Estimated by a model fitted to DFT

Within estimated r2SCAN+rVV10, the tetragonal MnGa(001)/face-centered cubic Al(111) interface is found to have a separation work of 3.32 J/m2.

the orthorhombic PtGe₂(010)/hexagonal Ta₂AlC(0001) interface was studied in estimated r2SCAN+rVV10, where its separation work equals 3.62 J/m2.

Within estimated r2SCAN+rVV10, the tetragonal TaP(001)/hexagonal PtSb(101̄0) interface is found to have a separation work of 3 J/m2.

Within estimated r2SCAN+rVV10, the monoclinic TiO(201̄)/cubic ZrRu(100) interface is found to have a separation work of 3.49 J/m2.